Machine-learning estimates, not calculations

## monoclinic ZrO2, Cl interstitial beside a Be atom occupying a Zr site
estimated HSE06 results
remark: shallow levels aren't counted
ε(0/-1) referenced to the valence band edge: 1.61 eV

## low quartz (SiO2), Cd on Si's site next to Sn on Si's site
ML-HSE06 results
binding energy (positive if they attract) (between neutral defects): 0.52 eV

## zinc-blende GaAs (F-43m), first-neighbour pair formed by one Cu atom in place of a host Ga atom and Mn at an interstitial site
ML-HSE06 results
binding energy (attraction positive) for Cu_Ga(-1) + Mn_i(+2) → Cu_Ga–Mn_i(+1): 1.31 eV

## θ-Al2O3, nearest-neighbor pair of W at an Al site and Fe at an Al site
ML-estimated HSE06 results
binding energy (positive if they attract) (Fe_Al(-1) + W_Al(0) → Fe_Al–W_Al(-1)): 0.35 eV

## zinc-blende ZnSe, Mn-on-Zn substitution in the first coordination shell of the Ni_i defect
surrogate HSE06 results
remark: shallow levels aren't counted
0/-1 level, VBM-referenced: 1.88 eV

## SiC, substitutional W on the C sublattice diffusing with a C vacancy, q = 0, 4H
ML-r2SCAN results
kinetic barrier to long-range diffusion: 4.75 eV

## HfO2 (Pca21), first-neighbour pair formed by an interstitial Co atom and Lu on the Hf sublattice
ML-predicted HSE06 results
reaction energy gain for Lu_Hf(-1) + Co_i(-1) → Lu_Hf–Co_i(-2): 0.11 eV

## Hf0.5Zr0.5O2 in hafnia's polar orthorhombic form, with Hf and Zr in alternate (001) planes, Mg_Zr substitution paired with Zn on the Zr site
ML-predicted HSE06 results
remark: shallow levels aren't counted
location of ε(+1/0) above the valence band edge: 0.58 eV